At the ML-r2SCAN+rVV10 level, amorphous C50Na30Si13Ni7 oxide (remark: a learned potential made the glass) shows an elastic modulus of 40.3 GPa.